Surrogate-model predictions

alpha-Al2O3 (R-3c), Zn on Al's site next to interstitial O / estimated HSE06 / binding energy (positive if they attract) (Zn_Al(-1) + O_i(0) → Zn_Al–O_i(-1)): 0.25 eV
w-AlN, complex of a Li interstitial defect and a Ge substitutional on Al / ML-predicted HSE06 / binding energy (positive if they attract) (Ge_Al(+1) + Li_i(+1) → Ge_Al–Li_i(+2)): -0.55 eV
wurtzite GaN (P63mc), B on Ga's site next to interstitial Mn / ML-estimated HSE06 / binding energy (positive if they attract) (B_Ga(0) + Mn_i(0) → B_Ga–Mn_i(0)): 1.07 eV
zinc-blende SiC, complex of a N substitutional on C and a Cl substitutional on C / estimated HSE06 / binding energy (positive if they attract) (Cl_C(+1) + N_C(+1) + e⁻ → Cl_C–N_C(+1)): 0.05 eV
monoclinic ZrO₂ (P2₁/c, #14), complex of a Nb substitutional on Zr and a K substitutional on Zr / estimated HSE06 / binding energy (positive if they attract) (K_Zr(+1) + Nb_Zr(+1) → K_Zr–Nb_Zr(+2)): 0.15 eV
α-quartz SiO₂, complex of a Sr substitutional on Si and a Nb substitutional on Si / estimated HSE06 / binding energy (positive if they attract) (between neutral defects): 3.96 eV
monoclinic ZnGaInO₄ (P2/m, #10), complex of a Na interstitial defect and a vacancy on the Ga sublattice, ordered alloy phase / ML-HSE06 / binding energy (positive if they attract) (v_Ga(-3) + Na_i(+1) → v_Ga–Na_i(-2)): 2.48 eV
zinc-blende ZnS (F-43m), W on Zn's site next to interstitial Na / estimated HSE06 / binding energy (positive if they attract) (W_Zn(-2) + Na_i(+1) → W_Zn–Na_i(-1)): 1.27 eV
bixbyite In₂O₃, complex of a vanadium interstitial defect and a P substitutional on O / estimated HSE06 / binding energy (positive if they attract) (P_O(0) + vanadium_i(+2) → P_O–vanadium_i(+2)): 1.68 eV
monoclinic ordered Hf₀.₅Zr₀.₅O₂ (Pc, #7), complex of an In substitutional on Hf and a Ge substitutional on Zr, ordered alloy phase / ML-HSE06 / binding energy (positive if they attract) (between neutral defects): 0.41 eV
diamond cubic Si, complex of a F interstitial defect and a Cr interstitial defect / ML-estimated HSE06 / binding energy (positive if they attract) (Cr_i(+1) + F_i(-1) → Cr_i–F_i(0)): 1.06 eV
monoclinic HfO₂, complex of a Mn substitutional on Hf and a Fe substitutional on Hf / estimated HSE06 / binding energy (positive if they attract) (Fe_Hf(-2) + Mn_Hf(-2) → Fe_Hf–Mn_Hf(-4)): -0.75 eV
zinc-blende GaAs (F-43m, #216), complex of an O interstitial defect and an O interstitial defect / ML-predicted HSE06 / binding energy (positive if they attract) (Fermi level at the valence band's top): 0.41 eV
2H-WSe₂ (P6₃/mmc, #194), complex of a Cl substitutional on Se and an Al substitutional on W / surrogate HSE06 / binding energy (positive if they attract) (between neutral defects): 2.18 eV
2H-MoS2 (P63/mmc), Be on Mo's site next to O on S's site / ML-estimated HSE06 / binding energy (positive if they attract) (Be_Mo(-3) + O_S(0) → Be_Mo–O_S(-3)): 0.21 eV
monoclinic Ga₂O₃, complex of a Li interstitial defect and a Hf substitutional on Ga / estimated HSE06 / binding energy (positive if they attract) (Fermi level at the host's own trapped hole's level): -0.39 eV
alpha-quartz GeO₂ (P3₁21, #152), complex of an I substitutional on O and a Ca substitutional on Ge / ML-predicted HSE06 / binding energy (positive if they attract) (Fermi level at the conduction band's bottom): 1.96 eV
zinc-blende AlAs (F-43m, #216), complex of a F interstitial defect and a Te substitutional on As / ML-estimated HSE06 / binding energy (positive if they attract) (Te_As(+1) + F_i(+1) → Te_As–F_i(+2)): -0.32 eV
CuAu-type In₀.₅Ga₀.₅As, complex of a Fe interstitial defect and a S substitutional on As, ordered alloy phase / ML-predicted HSE06 / binding energy (positive if they attract) (Fermi level at mid-gap): -0.2 eV
hexagonal La₂O₃ (P-3m1, #164), complex of a Re substitutional on La and an Al substitutional on La / estimated HSE06 / binding energy (positive if they attract) (Fermi level at the conduction band's bottom): 0.06 eV
rutile SnO2 (P42/mnm), Ca on Sn's site next to In on Sn's site / ML-estimated HSE06 / binding energy (positive if they attract) (Ca_Sn(-2) + In_Sn(-1) → Ca_Sn–In_Sn(-3)): -0.85 eV
zinc-blende GaP (F-43m, #216), complex of a Se substitutional on P and a K substitutional on Ga / ML-HSE06 / binding energy (positive if they attract) (K_Ga(-1) + Se_P(+1) → K_Ga–Se_P(0)): 0.8 eV
C (Fd-3m), Al on C's site next to F on C's site / ML-estimated HSE06 / binding energy (positive if they attract) (Al_C(0) + F_C(+2) → Al_C–F_C(+2)): 5 eV
zinc-blende BN, complex of a Sr substitutional on B and a Ca substitutional on B / surrogate HSE06 / binding energy (positive if they attract) (between neutral defects): 1.88 eV
MgO (Fm-3m), Hf on Mg's site next to Lu on Mg's site / estimated HSE06 / binding energy (positive if they attract) (Hf_Mg(0) + Lu_Mg(+1) → Hf_Mg–Lu_Mg(+1)): 0.43 eV
zinc-blende InP (F-43m, #216), complex of a Sr substitutional on In and a Si substitutional on In / ML-HSE06 / binding energy (positive if they attract) (Si_In(+1) + Sr_In(-1) → Si_In–Sr_In(0)): 0.51 eV